Rough figures, taken from calculations and perturbed at random

| crystal | space group | case | functional | transition level above valence band (-1/-2) [eV] |
|---|---|---|---|---|
| HfO2 | Pca21 | C on O's site next to La on Hf's site | approximate HSE06 | 4.14 |